Task: estimate the ML-r2SCAN+rVV10 result for Dy2GaSn3Sb9 in Pmc21.
Answer: plasma frequency 2.05 eV

Q: What does ML-r2SCAN+rVV10 with HSE06 band edges give for an YN(100)/KCuO₂(010) junction?
A: The valence offset (film less substrate) is 1.93 eV.